{"compound": "C2Hf4InSi", "space_group": "P-6m2, no. 187", "method": "ML-DFT-r2SCAN", "shear modulus G [GPa]": 106}
{"compound": "Al4CO4 (110) (Cmc2_1) deposited on YPO4 (100) (I4_1/amd)", "method": "ML-r2SCAN+rVV10 with HSE06 band edges", "VBO (Al4CO4 relative to YPO4) [eV]": 1.7}
{"compound": "HN3Th2", "space_group": "P3m1, no. 156", "method": "ML-DFT-r2SCAN", "estimated Eg [eV]": 1.8}
{"compound": "24.2La2O3·44.7HfO2·31.1ZrO2 glass", "method": "ML-r2SCAN+rVV10", "remark": "a learned potential made the glass", "mass density [g/cm3]": 7.1}
{"compound": "amorphous W31Zn29In30Sn10 oxide", "method": "ML-r2SCAN+rVV10", "remark": "a learned potential made the glass", "energy of formation from the elements [eV atom⁻¹]": -1.9}
{"compound": "single-layer ZrS3/Cu (100) interface", "method": "ML-r2SCAN+rVV10", "work per unit area to rigidly separate the interface [J/m²]": 2.1}
{"compound": "FHoSe", "space_group": "P4/nmm, no. 129", "method": "ML-DFT-HSE06", "remark": "4f levels left out", "estimated Eg [eV]": 1.8}
{"compound": "Zr49Te26S25 glass", "method": "ML-r2SCAN+rVV10", "remark": "a learned potential made the glass", "energy of formation from the elements [eV atom⁻¹]": -1.1}